{"compound": "amorphous SiO₂-Al₂O₃-Y₂O₃ (27.6 mol% Al₂O₃ and 10.3 mol% Y₂O₃, balance SiO₂)", "method": "ML-r2SCAN+rVV10", "remark": "a learned potential made the glass", "per-atom formation energy [eV/atom]": -3.19}
{"compound": "amorphous Ta₂O₅-doped ZnO (14.9 mol% Ta₂O₅)", "method": "ML-r2SCAN+rVV10", "remark": "a learned potential made the glass", "per-atom formation energy [eV/atom]": -2.13}
{"compound": "Ni₇₈Ca₁₇Pb₅ glass", "method": "ML-r²SCAN", "remark": "a learned potential made the glass", "per-atom formation energy [eV/atom]": 0.05}
{"compound": "amorphous SiO₂-PbO-Al₂O₃-ZnO (20.8 mol% PbO, 14.2 mol% ZnO and 9.3 mol% Al₂O₃, balance SiO₂)", "method": "ML-r2SCAN+rVV10", "remark": "a learned potential made the glass", "per-atom formation energy [eV/atom]": -2.66}
{"compound": "amorphous Si62Co23P15 oxide", "method": "ML-r2SCAN+rVV10", "remark": "a learned potential made the glass", "per-atom formation energy [eV/atom]": -2.68}
{"compound": "amorphous S₇₅Ag₁₉Sb₆", "method": "ML-r2SCAN+rVV10", "remark": "a learned potential made the glass", "per-atom formation energy [eV/atom]": 0.06}
{"compound": "amorphous Y₂O₃-Al₂O₃-ZrO₂ (19.8 mol% ZrO₂ and 16.2 mol% Al₂O₃, balance Y₂O₃)", "method": "ML-r2SCAN+rVV10", "remark": "a learned potential made the glass", "per-atom formation energy [eV/atom]": -3.72}
{"compound": "amorphous W₀.₈₆Ca₀.₁₄O₁.₀₉N₁.₀₉", "method": "ML-r2SCAN+rVV10", "remark": "a learned potential made the glass", "per-atom formation energy [eV/atom]": -1.54}
{"compound": "amorphous C₅₃B₄₇ (density 2.718 g/cm³)", "method": "ML-r2SCAN+rVV10", "remark": "a learned potential made the glass", "per-atom formation energy [eV/atom]": 0.42}
{"compound": "amorphous Ta69Ge20Nb11 oxide", "method": "ML-r2SCAN+rVV10", "remark": "a learned potential made the glass", "per-atom formation energy [eV/atom]": -2.77}
{"compound": "amorphous Ta₂O₅-TiO₂-SiO₂ (22.2 mol% TiO₂ and 19 mol% SiO₂, balance Ta₂O₅)", "method": "ML-r2SCAN+rVV10", "remark": "a learned potential made the glass", "per-atom formation energy [eV/atom]": -3.05}
{"compound": "amorphous CaO-doped La₂O₃ (9.5 mol% CaO)", "method": "ML-r2SCAN+rVV10", "remark": "a learned potential made the glass", "per-atom formation energy [eV/atom]": -3.62}
{"compound": "amorphous Nb40Pd23Te21Ti16 oxide", "method": "ML-r2SCAN+rVV10", "remark": "a learned potential made the glass", "per-atom formation energy [eV/atom]": -2.25}
{"compound": "amorphous La₂O₃-Na₂O (25 mol% Na₂O, balance La₂O₃)", "method": "ML-r2SCAN+rVV10", "remark": "a learned potential made the glass", "per-atom formation energy [eV/atom]": -3.29}
{"compound": "amorphous W₆₇Y₂₀H₉O₄ (density 1.943 g/cm³)", "method": "ML-r2SCAN+rVV10", "remark": "a learned potential made the glass", "per-atom formation energy [eV/atom]": 0.24}
{"compound": "Fe₇₀B₁₆As₁₄ glass", "method": "ML-r²SCAN", "remark": "a learned potential made the glass", "per-atom formation energy [eV/atom]": 0.00}
{"compound": "amorphous SiO₂-P₂O₅-ZrO₂ (21.2 mol% P₂O₅ and 4.8 mol% ZrO₂, balance SiO₂)", "method": "ML-r2SCAN+rVV10", "remark": "a learned potential made the glass", "per-atom formation energy [eV/atom]": -2.74}
{"compound": "amorphous Zr₄₆Ti₂₄N₂₂Mg₈", "method": "ML-r²SCAN", "remark": "a learned potential made the glass", "per-atom formation energy [eV/atom]": -0.64}
{"compound": "amorphous Si₇₁La₁₁Te₁₀Se₈", "method": "ML-r2SCAN+rVV10", "remark": "a learned potential made the glass", "per-atom formation energy [eV/atom]": -0.15}
{"compound": "Fe₄₀Ni₃₄Nb₂₆ glass", "method": "ML-r²SCAN", "remark": "a learned potential made the glass", "per-atom formation energy [eV/atom]": 0.04}
{"compound": "amorphous Al₂O₃-TiO₂ (48.5 mol% TiO₂, balance Al₂O₃)", "method": "ML-r2SCAN+rVV10", "remark": "a learned potential made the glass", "per-atom formation energy [eV/atom]": -3.25}
{"compound": "Co₆₁Si₂₂Hf₁₇ glass", "method": "ML-r²SCAN", "remark": "a learned potential made the glass", "per-atom formation energy [eV/atom]": -0.27}
{"compound": "amorphous Ni54W35P11", "method": "ML-r²SCAN", "remark": "a learned potential made the glass", "per-atom formation energy [eV/atom]": 0.02}
{"compound": "amorphous Te₅₅Sb₃₃Si₁₂", "method": "ML-r2SCAN+rVV10", "remark": "a learned potential made the glass", "per-atom formation energy [eV/atom]": 0.03}
{"compound": "amorphous Se₅₇B₄₃ (density 1.738 g/cm³)", "method": "ML-r2SCAN+rVV10", "remark": "a learned potential made the glass", "per-atom formation energy [eV/atom]": -0.07}
{"compound": "amorphous SiO₂-BaO-HfO₂ (34 mol% BaO and 28 mol% HfO₂, balance SiO₂)", "method": "ML-r2SCAN+rVV10", "remark": "a learned potential made the glass", "per-atom formation energy [eV/atom]": -3.35}
{"compound": "amorphous Si₀.₀₄C₀.₈₆H₀.₁ (density 2.128 g/cm³)", "method": "ML-r2SCAN+rVV10", "remark": "a learned potential made the glass", "per-atom formation energy [eV/atom]": 0.48}
{"compound": "amorphous Al₂O₃-WO₃-La₂O₃-SiO₂ (26.3 mol% Al₂O₃, 19.7 mol% La₂O₃ and 11.7 mol% SiO₂, balance WO₃)", "method": "ML-r2SCAN+rVV10", "remark": "a learned potential made the glass", "per-atom formation energy [eV/atom]": -3.01}
{"compound": "Ca₄₉Co₂₂P₁₈Ta₁₁ glass", "method": "ML-r²SCAN", "remark": "a learned potential made the glass", "per-atom formation energy [eV/atom]": -0.26}
{"compound": "amorphous GeO₂-TiO₂-SiO₂-Ta₂O₅ (24.7 mol% TiO₂, 13.4 mol% SiO₂ and 3.1 mol% Ta₂O₅, balance GeO₂)", "method": "ML-r2SCAN+rVV10", "remark": "a learned potential made the glass", "per-atom formation energy [eV/atom]": -2.32}
{"compound": "amorphous B₆₄Fe₂₄Y₁₂", "method": "ML-r²SCAN", "remark": "a learned potential made the glass", "per-atom formation energy [eV/atom]": -0.13}
{"compound": "amorphous In47B36Si17 oxide", "method": "ML-r2SCAN+rVV10", "remark": "a learned potential made the glass", "per-atom formation energy [eV/atom]": -2.28}